| formula | symmetry | case | theory | electron work function [eV] |
|---|---|---|---|---|
| Mo2TcC | R-3m | (11-20) surface | ML-r2SCAN | 4.08 |